Surrogate-model predictions

According to ML-predicted r2SCAN+rVV10, a LaNi2 (100)/tantalum nitride (10-10) [P-6m2] junction has a work of separation per unit area of 2.5 J/m^2. At the ML-predicted r2SCAN+rVV10 level, a pentamolybdenum trisilicide (100)/tetragonal hafnium oxide (001) junction (remark: this method failed a lab check: work of separation) shows a work of separation per unit area of 1.58 J/m^2. According to ML-predicted r2SCAN+rVV10, a strontium (0001)/aluminum (100) junction has a work of separation per unit area of 1.55 J/m^2. At the ML-predicted r2SCAN+rVV10 level, a tetragonal molybdenum dioxide (100)/NdPt2 (110) junction shows a work of separation per unit area of 2.09 J/m^2. According to ML-predicted r2SCAN+rVV10, C2/c Nb2O5(100) on Pnma SnSe(100) has a work of separation per unit area of 0.37 J/m^2. According to ML-predicted r2SCAN+rVV10, F-43m AlAs(110) on Pm-3m BaZrO3(110) has a work of separation per unit area of 1.71 J/m^2. At the ML-predicted r2SCAN+rVV10 level, a Zr3Te (110)/NbIr3 (110) junction shows a work of separation per unit area of 6.18 J/m^2. At the ML-predicted r2SCAN+rVV10 level, a VTc (110)/iron(II,III) oxide (110) junction shows a work of separation per unit area of 3.67 J/m^2. According to ML-predicted r2SCAN+rVV10, an indium (001)/Pd5B2 (201) junction has a work of separation per unit area of 2.75 J/m^2. According to ML-predicted r2SCAN+rVV10, a PdCoO2 (0001)/KYS2 (0001) junction (remark: this method failed a lab check: work of separation) has a work of separation per unit area of 1.06 J/m^2. According to ML-predicted r2SCAN+rVV10, a RbDyO2 (0001)/CaIn2P2 (0001) junction has a work of separation per unit area of 0.44 J/m^2. At the ML-predicted r2SCAN+rVV10 level, a holmium monotelluride (100)/tungsten disulfide (0001) junction (remark: this method failed a lab check: work of separation) shows a work of separation per unit area of 0.57 J/m^2. According to ML-predicted r2SCAN+rVV10, Pa-3 PdAs2(110) on Pm-3m LuPd(110) has a work of separation per unit area of 2.66 J/m^2. At the ML-predicted r2SCAN+rVV10 level, the MoSi-terminated trimolybdenum silicide (001)–nickel (001) interface (remark: this method has passed no lab check, and failed one on pairs that react) shows an interface separation energy of 4.64 J/m^2. According to ML-predicted r2SCAN+rVV10, the dimolybdenum nitride (100)–cadmium (0001) interface (remark: this method has passed no lab check, and failed one on pairs that react) has an interface separation energy of 1.84 J/m^2. At the ML-predicted r2SCAN+rVV10 level, a dimolybdenum boride (101)/Cu3VS4 (110) junction (remark: this method failed a lab check: work of separation) shows a work of separation per unit area of 2.98 J/m^2. At the ML-predicted r2SCAN+rVV10 level, P213 PtAl(110) on P21/c Pt5Se4(001) shows a work of separation per unit area of 1.86 J/m^2. At the ML-predicted r2SCAN+rVV10 level, a thorium monotelluride (110)/rubidium chloride (110) junction (remark: this method failed a lab check: work of separation) shows a work of separation per unit area of 0.52 J/m^2. According to ML-predicted r2SCAN+rVV10, a tantalum dioxide (100)/pentaniobium trisilicide (110) junction has a work of separation per unit area of 2.33 J/m^2. At the ML-predicted r2SCAN+rVV10 level, P63/mmc Ti2InN(0001) on P63/mmc Co(10-10) shows a work of separation per unit area of 5.03 J/m^2. According to ML-predicted r2SCAN+rVV10, Pm-3m LaCd(110) on Pm-3n Nb3Sn(110) has a work of separation per unit area of 2.88 J/m^2. According to ML-predicted r2SCAN+rVV10, the nickel disilicide (110)–niobium (110) interface (remark: this method has passed no lab check, and failed one on pairs that react) has an interface separation energy of 3.87 J/m^2. At the ML-predicted r2SCAN+rVV10 level, a sodium (110)/fcc cobalt (110) junction shows a work of separation per unit area of 1.41 J/m^2. At the ML-predicted r2SCAN+rVV10 level, a Nb3Te4 (10-10)/scandium monogermanide (010) junction shows a work of separation per unit area of 1.25 J/m^2.